orthorhombic Hf2ZrAlC in Imm2
functional: ML-DFT (r2SCAN)
interband imaginary permittivity ε″ at 1.25 eV: 19

Mo6AuSb in Fm-3m
functional: ML-DFT (r2SCAN)
interband imaginary permittivity ε″ at 1.25 eV: 47